formula & symmetry & functional & work function Φ [eV] \\
\hline
ScAl7(211) surface & Fm-3m, #225 & ML-r²SCAN & 4.05 \\
DyMoB4(10-13) surface & P6/mmm, #191 & ML-PBEsol & 3.61 \\